Fm-3m Rh(110) on Fm-3m CaF2(111)
functional: ML-r²SCAN+rVV10 with HSE06 band edges
remark: this method failed a lab check
electron barrier: 3.64 eV

film of hexagonal Zr5Al3C(10-10) on B1 LiF(100)
functional: ML-r²SCAN+rVV10 with HSE06 band edges
remark: this method failed a lab check
electron barrier: 4.92 eV

Fm-3m InTe(111) on Pmc21 AlInN2(010) [wurtzite (10-10)]
functional: ML-r²SCAN+rVV10 with HSE06 band edges
remark: this method failed a lab check
electron barrier: 0.69 eV

Fd-3m LiGa(111) on R-3c Al2O3(01-12), fit 4
functional: ML-r²SCAN+rVV10 with HSE06 band edges
remark: this method failed a lab check
electron barrier: 3.32 eV

film of trigonal HfTe2(0001) on cubic FeSi(110)
functional: ML-r²SCAN+rVV10 with HSE06 band edges
remark: this method failed a lab check
electron barrier: 0.68 eV

film of full-Heusler Co2FeAl(100) on monoclinic Nb2O5(100)
functional: ML-r²SCAN+rVV10 with HSE06 band edges
remark: this method failed a lab check
electron barrier: 0.54 eV

P63/mcm Hf5Ge3(10-10) on F-43m AlAs(110)
functional: ML-r²SCAN+rVV10 with HSE06 band edges
remark: this method failed a lab check
electron barrier: 0.74 eV

film of hexagonal Ta2AlC(0001) on high-temperature BaSiO3(001)
functional: ML-r²SCAN+rVV10 with HSE06 band edges
remark: this method failed a lab check
electron barrier: 1.13 eV